{"formula": "Al0.25Ga0.75As/MgSe on Zn0.875Cd0.125Se(001)", "xc": "ML-HSE06+SOC", "remark": "this method failed a lab check", "valence band offset ΔE_v (positive if lower in MgSe) [eV]": 1.74}
{"formula": "In0.25Al0.625Ga0.125As0.625P0.375/Ge on GaAs(110)", "xc": "ML-HSE06+SOC", "remark": "this method failed a lab check", "valence band offset ΔE_v (positive if lower in Ge) [eV]": -1.08}
{"formula": "CdSe/InAs on In0.0625Ga0.9375Sb(001)", "xc": "ML-HSE06+SOC", "remark": "this method failed a lab check", "valence band offset ΔE_v (positive if lower in InAs) [eV]": -0.77}
{"formula": "Al0.4375Ga0.5625As0.75P0.25/AlAs on GaAs0.6875Sb0.3125(001)", "xc": "ML-HSE06+SOC", "remark": "this method failed a lab check", "valence band offset ΔE_v (positive if lower in AlAs) [eV]": 0.29}
{"formula": "Al0.1875Ga0.8125As/AlAs0.25P0.75 on GaAs(001)", "xc": "ML-HSE06+SOC", "remark": "this method failed a lab check", "valence band offset ΔE_v (positive if lower in AlAs0.25P0.75) [eV]": 0.72}
{"formula": "In0.5Al0.5As0.5625P0.4375/In0.0625Al0.5625Ga0.375As0.4375Sb0.5625 on InAs(001)", "xc": "ML-HSE06+SOC", "remark": "this method failed a lab check", "valence band offset ΔE_v (positive if lower in In0.0625Al0.5625Ga0.375As0.4375Sb0.5625) [eV]": -0.42}
{"formula": "In0.0625Ga0.9375As0.75P0.25/Al0.0625Ga0.9375As0.6875P0.125Sb0.1875 on InP(001)", "xc": "ML-HSE06+SOC", "remark": "this method failed a lab check", "valence band offset ΔE_v (positive if lower in Al0.0625Ga0.9375As0.6875P0.125Sb0.1875) [eV]": -0.11}
{"formula": "Hg0.4375Cd0.5625Te/In0.875Al0.125Sb on CdSe0.1875Te0.8125(110)", "xc": "ML-HSE06+SOC", "remark": "this method failed a lab check", "valence band offset ΔE_v (positive if lower in In0.875Al0.125Sb) [eV]": -0.36}